Learned estimates of DFT results for possibly hypothetical materials (not calculations):

We ran an ML model of a dielectric-dependent hybrid with spin–orbit coupling on the Sr0.5Pb0.5TiO3/PbZr0.25Sn0.75O3 interface, (001) orientation, at the in-plane lattice constant of GdScO3 (remark: this method failed a lab check) and found that its E_v(Sr0.5Pb0.5TiO3) - E_v(PbZr0.25Sn0.75O3) is 0.42 eV.